formula; space group; theory; magnetization M [Bohr magnetons per atom]
monoclinic Cu5Hg2In5(SO4)12; P2/m; ML-DFT-HSE06; 0.005
tetragonal Zn3In intermetallic; I-42d; ML-DFT-r2SCAN; 0.000